Machine-learning estimates (not calculations)

According to ML-r2SCAN, Hf3Ba on amorphous ZrO2 (remark: a learned potential made the glass) has an unrelaxed interfacial separation energy per unit area of 2.84 J/m^2.